These calculated values have been blurred a little, so none is exact.

Turning to platinum containing dissolved aluminum at 750 kelvin, the approximate r²SCAN free energy of segregation to grain boundaries amounts to 0.1 eV.
The binding energy (positive if they attract) (between neutral defects) that approximate HSE06 assigns to silicon-site aluminum next to silicon-site titanium (AlSi–TiSi) in 4H-silicon carbide (remark: a level of Al_Si(0) may be missing) is about -0.32 eV.
The table lists the approximate HSE06 binding energy (positive if they attract) (between neutral defects) for the oxygen vacancy next to hydrogen at an interstitial site (V_O–H_i) in baddeleyite (zirconia) (remark: the atom fills the vacancy) as about 3.2 eV.
Evaluating the migration barrier (in all three dimensions) for interstitial antimony (Sb_i) diffusion in zinc-blende boron nitride (F-43m, no. 216, singly negative) with approximate r²SCAN gives 5.7 eV.
Based on approximate r2SCAN+rVV10 with HSE06 band edges, the electron barrier from the lower sheet into the upper for the 2D heterostructure MoTe2/ZnPS3 is estimated at -0.68 eV.
Note that the approximate HSE06 migration barrier (within the (0 0 1) plane) for interstitial bromine (Br_i) diffusion in aluminum nitride (AlN) (singly negative) (remark: r2SCAN's barrier changed by +0.30 eV from the smaller supercell to the larger, so it may not be converged in the cell's size) is about 1.1 eV.
The table lists the approximate r²SCAN segregation energy (from the interior of GaAs) for nitrogen occupying the arsenic site at the boundary between the AlAs layer and the underlying GaAs(001) (1.56·10¹⁴ at./cm²) as about -1.26 eV.
Turning to gallium occupying Ge or Si lattice sites at the interface of Si0.5Ge0.5 on (111)-oriented silicon (1.95·10¹⁴ at./cm²) (remark: the alloy is an ordered stand-in), the approximate HSE06 segregation energy (from the interior of Si0.5Ge0.5) amounts to about -0.03 eV.
According to approximate LDA (Quantum ESPRESSO, on a learned potential's structure, mesh ang: 32), the segregation energy per defect for a Σ11(113) GB in Rh with two H interstitials (sites 1 and 2) equals about -0.05 eV.
What does approximate HSE06 give for the transition level above valence band (0/-2) of Na on Ca's site next to Y on Ca's site in CaF2 (Fm-3m) (remark: the host may rearrange around Na_Ca–Y_Ca(-2))? about 9.13 eV.
The short answer is that the approximate r²SCAN transition level above valence band (+2/+1) for carbon-site oxygen (OC) in zinc-blende silicon carbide is 0.9 eV.
In the approximate r²SCAN description of a (10-13) grain boundary in Ru with its roomy atom taken out and its tight atom taken out, in a 2-fold cell, the segregation energy per defect is -0.66 eV.
The binding energy (positive if they attract) (between neutral defects) obtained with approximate HSE06 for silicon-site carbon next to silicon-site magnesium (CSi–MgSi) in low quartz (silica) (remark: C_Si–Mg_Si can rearrange into a lower defect; the host may rearrange around Mg_Si(0)) is about 1.74 eV.
The table lists the approximate HSE06 binding energy (positive if they attract) (v_Zr(-2) + H_i(+1) → v_Zr–H_i(-1)) for the zirconium vacancy next to hydrogen at an interstitial site (V_Zr–H_i) in HZO (HfZrO4) (Pc, no. 7, ordered arrangement of the alloy atoms) (remark: v_Zr can rearrange into a lower defect) as 1.91 eV.
The approximate r²SCAN result for the lowest energy found relative to the nearest pair (charge -2, 4.5 Å apart) of gallium-site magnesium next to gallium-site zinc (MgGa–ZnGa) in gallium nitride (GaN) is about -0.2 eV.
Checked the approximate HSE06 migration barrier (in all three dimensions) for interstitial potassium (K_i) diffusion in zinc-blende ZnS (F-43m, no. 216, singly positive) (remark: The lowest form's or the saddle's largest moves, in the smaller cell and then in HSE06, add up to over 0.8 Å, so HSE06's value is less sure) and got about 0.7 eV.
If approximate r2SCAN (VASP, relaxed, spin orbit: False) is used for In for Si in plane 1 (site 2, with 1 Ti, 3 Ge and 1 Si as neighbours) at a contact of amorphous Ti0.33(Si,Ge)0.67 on Si0.5Ge0.5, sample 3, the resulting shift of the electron barrier is about 0.40 eV.
